Machine-learning estimates, not calculations

Crystal	Symmetry	System	Functional	Result
zinc-blende CdTe	-	Zr_Cd-Be_i pair	surrogate HSE06	binding energy for Zr_Cd(+2) + Be_i(+2) → Zr_Cd–Be_i(+4) -1.24 eV
Si2N2O	Cmc21	Cl_N substitution paired with S on the O site	ML-predicted HSE06	binding energy (positive if they attract) (Fermi level at the valence band's top) -0.65 eV
β-Ga2O3	-	Fe on Ga's site next to Fe on Ga's site	surrogate HSE06	binding energy evaluated at the host's own trapped hole's level -0.28 eV
HfZrO4	Pc	Ca on Zr's site next to interstitial Cu, an ordered alloy	ML-predicted HSE06	pair binding energy at total charge -3 0.17 eV
wurtzite ZnO	-	Hf_Zn-Si_Zn complex	ML-estimated HSE06	E_B (neutral) -1.28 eV
zinc-blende AlAs	-	Zr_Al substitutional defect adjacent to Be at an interstitial site	surrogate HSE06	complex binding energy for total charge 0 0.58 eV
wurtzite BeO	-	C_Be substitutional defect in the first coordination shell of a vacancy left by a missing Be atom	ML-predicted HSE06	reaction energy gain for C_Be(-4) + v_Be(-2) → C_Be–v_Be(-6) -2.47 eV
wurtzite AlN	-	single S atom replacing N as a nearest neighbour of the Fe_Al substitutional defect	ML-estimated HSE06	binding energy for Fe_Al(-1) + S_N(0) → Fe_Al–S_N(-1) 0.93 eV
polar orthorhombic HfO2	-	La substituting for Hf with a single Ni atom replacing Hf as its nearest neighbour	ML-predicted HSE06	binding energy (positive if they attract) (La_Hf(-1) + Ni_Hf(-3) → La_Hf–Ni_Hf(-4)) -0.09 eV
wurtzite GaN	P63mc	substitutional Ta on the Ga site directly beside the As-on-N substitution	estimated HSE06	energy gain upon As_N(0) + Ta_Ga(0) → As_N–Ta_Ga(0) 0.45 eV
cubic Y2O3	Ia-3	Al_Y-I_O pair	estimated HSE06	binding energy (positive if they attract) (between neutral defects) 1.45 eV
bixbyite In2O3	-	W_In substitutional defect and W at a site normally held by In on neighbouring sites	ML-estimated HSE06	binding energy of the pair in charge state +4 -0.97 eV
rutile SnO2	-	nearest-neighbor pair of La at a Sn site and Ga in place of one Sn atom	ML-estimated HSE06	pair binding energy (Ga_Sn(0) + La_Sn(0) → Ga_Sn–La_Sn(0)) 1.12 eV
diamond-cubic Ge	-	complex of substitutional niobium on the germanium sublattice and sulfur in place of one germanium atom	ML-predicted HSE06	binding energy of the pair in charge state -1 1.25 eV
CuAu-type InGaAs2	-	In vacancy beside Mg in place of one Ga atom, an ordered alloy	ML-predicted HSE06	defect-pair binding energy for Mg_Ga(-1) + v_In(0) + h⁺ → Mg_Ga–v_In(0) 0.95 eV
crystalline InGaZnO4, with Ga and Zn ordered in rows	-	nearest-neighbor pair of a vacancy on the In site and Cd on the Zn site	ML-HSE06	binding energy of the complex formed via Cd_Zn(0) + v_In(-2) → Cd_Zn–v_In(-2) 0.12 eV